Estimates for ideal, clean interfaces

ZrNi3(10-10) on a SrTiN2(001) substrate
functional: ML-r²SCAN+rVV10
remark: this method failed a lab check: work of separation
ideal work of separation (W_sep): 1.4 J m-2

CoAl(110) on MoN-ended MoN(11−20) (δ-MoN structure)
functional: ML-r²SCAN+rVV10
remark: this method has passed no lab check, and failed one on pairs that react
separation work: 3.3 J m-2

Ru2Si(100) on a Pd3Te2(010) substrate
functional: ML-r²SCAN+rVV10
ideal work of separation (W_sep): 3.4 J m-2

Fm-3m Pd(100) on P213 CoSi(100)
functional: ML-r²SCAN+rVV10
ideal work of separation (W_sep): 4 J m-2

P63/mmc Zr(10-11) on I41/amd YSi2(103)
functional: ML-r²SCAN+rVV10
ideal work of separation (W_sep): 3.1 J m-2

PmPo(100) on a GaO2H(100) substrate
functional: ML-r²SCAN+rVV10
remark: this method failed a lab check: work of separation
ideal work of separation (W_sep): 1 J m-2

TiN(100) on a LiRhO2(0001) substrate
functional: ML-r²SCAN+rVV10
remark: this method failed a lab check: work of separation
ideal work of separation (W_sep): 0.9 J m-2

Ti(0001) on W-ended WC(0001) (tungsten carbide structure)
functional: ML-r²SCAN+rVV10
remark: this method has passed no lab check, and failed one on pairs that react
separation work: 5.3 J m-2

Ni3Sn4(001) on a TaRu(111) substrate
functional: ML-r²SCAN+rVV10
ideal work of separation (W_sep): 3.5 J m-2

Rh(100) on an InSbS3(001) substrate
functional: ML-r²SCAN+rVV10
remark: this method failed a lab check: work of separation
ideal work of separation (W_sep): 2.4 J m-2

PtGe2(010) on a KMnF3(111) substrate
functional: ML-r²SCAN+rVV10
remark: this method failed a lab check: work of separation
ideal work of separation (W_sep): 0.8 J m-2

MgTe(10-10) on a Ba3P4(010) substrate
functional: ML-r²SCAN+rVV10
ideal work of separation (W_sep): 0.8 J m-2

V3S(110) on a LaRh2(111) substrate
functional: ML-r²SCAN+rVV10
ideal work of separation (W_sep): 2.3 J m-2

Au(111)/WSi2(101)
functional: ML-r²SCAN+rVV10
remark: this method has passed no lab check, and failed one on pairs that react
separation work: 2.4 J m-2

Au(110) on a Cu3Al(001) substrate
functional: ML-r²SCAN+rVV10
ideal work of separation (W_sep): 3 J m-2

Ag3Sn(001) on a cubic TaN(100) substrate
functional: ML-r²SCAN+rVV10
ideal work of separation (W_sep): 1.5 J m-2

TiSi2(111) [Fddd] on an Al(110) substrate
functional: ML-r²SCAN+rVV10
ideal work of separation (W_sep): 2.1 J m-2

Fm-3m ThN(100) on R-3m PtCoO2(0001)
functional: ML-r²SCAN+rVV10
ideal work of separation (W_sep): 5.3 J m-2

CuSe2(101) on a Ti6O(0001) substrate
functional: ML-r²SCAN+rVV10
ideal work of separation (W_sep): 4.2 J m-2

AlSb(110) on a CuAlS2(110) substrate
functional: ML-r²SCAN+rVV10
ideal work of separation (W_sep): 0.6 J m-2

ErMg(100) on a Nb3Si(100) substrate
functional: ML-r²SCAN+rVV10
ideal work of separation (W_sep): 3.3 J m-2

Pmmn Cu3Al(001) on Pm-3m TiRu(100)
functional: ML-r²SCAN+rVV10
ideal work of separation (W_sep): 3.7 J m-2

Hf5Al3N(10-10) on a SrCN2(01-12) substrate
functional: ML-r²SCAN+rVV10
remark: this method failed a lab check: work of separation
ideal work of separation (W_sep): 0.9 J m-2

P63/mmc NbSe2(0001) on P6/mmm ThNi2(10-11)
functional: ML-r²SCAN+rVV10
ideal work of separation (W_sep): 1.9 J m-2